Task: estimate the ML-r2SCAN+rVV10 result for BL Bi2Se2Te (remark: this method failed a lab check).
Answer: work of separation 0.29 J/m²